Formula	Space group	Case	Functional	Heat of solution from its element [eV]
Ir	Fm-3m	dilute Zr solute	ML-r²SCAN	-2.32